ML-r2SCAN with HSE06 band edges predicts that NiGe on 4H-SiC(000-1) (remark: this method failed a lab check) has an n-type SBH of 1.40 eV.